monolayer ZrSe2 on TiC(100); ML-r2SCAN+rVV10; W_ad (unrelaxed) 0.54 J/m2
1L SnSe supported on Nb(110); ML-r2SCAN+rVV10; W_ad (unrelaxed) 4.10 J/m2
1L antimonene supported on NiSi₂(111); ML-r2SCAN+rVV10; W_ad (unrelaxed) 0.79 J/m2
1L ZrS₃ supported on Nb(110); ML-r2SCAN+rVV10; W_ad (unrelaxed) 5.96 J/m2
1L antimonene supported on Zn(0001); ML-r2SCAN+rVV10; W_ad (unrelaxed) 0.47 J/m2
1L ZrNCl supported on Cd(10-10); ML-r2SCAN+rVV10; W_ad (unrelaxed) 0.29 J/m2
monolayer α-In2Se3 (tetrahedral In down) on Ir(110); ML-r2SCAN+rVV10; W_ad (unrelaxed) 2.73 J/m2
1L HfS₂ supported on Au(100); ML-r2SCAN+rVV10; W_ad (unrelaxed) 0.63 J/m2